# Estimates from a network trained on simulations for materials that may not exist (not calculations)

Compound; Space group; Functional; Remark; Amorphous limit of the lattice thermal conductivity [W/m·K]
PdIr5Mg2; P4/mmm; ML-DFT-r2SCAN; probably metallic, and in good metals electrons carry most of the heat; 0.94
Sn3GaY2; Imm2; ML-DFT-r2SCAN; probably metallic, and in good metals electrons carry most of the heat; 0.506
Zn20Sr2Zr; P-3; ML-DFT-r2SCAN; probably metallic, and in good metals electrons carry most of the heat; 0.768
AlIr2Y3; Pm; ML-DFT-r2SCAN; probably metallic, and in good metals electrons carry most of the heat; 0.550
PdTi2Bi4; Fd-3m; ML-DFT-r2SCAN; probably metallic, and in good metals electrons carry most of the heat; 0.404
La4SiTe3; Cmmm; ML-DFT-r2SCAN; probably metallic, and in good metals electrons carry most of the heat; 0.464
HfNbInC; P-3m1; ML-DFT-r2SCAN; probably metallic, and in good metals electrons carry most of the heat; 1.01
CoNb4Ge3; P-31m; ML-DFT-r2SCAN; probably metallic, and in good metals electrons carry most of the heat; 1.12
FeBa6N5; P63/mcm; ML-DFT-r2SCAN; -; 0.483
Hf6Be5Al6CuNi3; P4/mmm; ML-DFT-r2SCAN; probably metallic, and in good metals electrons carry most of the heat; 1.18
ZnAu2O4; I41/amd; ML-DFT-r2SCAN; -; 0.674
Be2Mn5B4; Fmmm; ML-DFT-r2SCAN; probably metallic, and in good metals electrons carry most of the heat; 2.19